# Output of a DFT surrogate for real and hypothetical materials (not first-principles results)

ML-r2SCAN+D3 run on amorphous Ge26Sb5Te69 (remark: a learned potential made the glass) finished: ΔE_f = 0.06 eV per atom